Task: estimate the ML-r²SCAN result for BeLiPS4 [I-4, tetragonal].
Answer: optical dielectric constant calculated with r2SCAN 4.49